Estimates for ideal, clean interfaces

With ML-estimated r2SCAN+rVV10, we obtain for orthorhombic LaYO3(110) on rhombohedral double perovskite Ba2BiSbO6(0001) a work of interfacial separation of 1.82 J/m².